Estimates from a network trained on simulations for possibly hypothetical materials:

At the ML-HSE06 level, Hg8P2Se7 (P222_1) shows an electronic contribution to the dielectric constant of 10.

According to ML-r2SCAN with HSE06 band edges, AuGa on GaAs(001) (remark: this method failed a lab check) has an n-type SBH of 0.8 eV.